# Values estimated by a neural network for materials that may not exist (not simulated directly)

## crystalline MoTl/amorphous HfO2 gate stack
ML-r²SCAN results
remark: a learned potential made the glass; this method failed a lab check
effective work function: 4.00 eV

## BaTi/amorphous SiO2 gate stack
ML-r²SCAN results
remark: a learned potential made the glass; this method failed a lab check
effective work function: 2.79 eV

## crystalline HfWN2/amorphous SiO2 gate stack
ML-r²SCAN results
remark: a learned potential made the glass; this method failed a lab check
effective work function: 4.56 eV

## Ba3Al/amorphous HfSiO4 gate stack, with 2 interfacial O atoms per nm²
ML-r²SCAN results
remark: a learned potential made the glass; this method failed a lab check
effective work function: 3.59 eV